These calculated values have been blurred a little, so none is exact

| crystal | space group | case | method | remark | binding energy (positive if bound) for neutral pair from neutral constituents [eV] |
|---|---|---|---|---|---|
| cubic GaAs | - | defect pair of a substitutional sulfur impurity at the arsenic site and a substitutional sulfur impurity at the arsenic site | approximate HSE06 | the host may rearrange around S_As–S_As(0) | 0.12 |
| C | Fd-3m | tin-vacancy complex | approximate HSE06 | - | 9.33 |